Output of a DFT surrogate for possibly hypothetical materials.

ML-r2SCAN+rVV10 with HSE06 band edges gives SrMg(100) deposited on ZnSe(110) (remark: this method failed a lab check) an electron injection barrier of 0.5 eV. ML-DFT (r2SCAN) predicts that Sn3Ag2Ac6BaS16 (P-3) has a low-frequency dielectric constant of 19.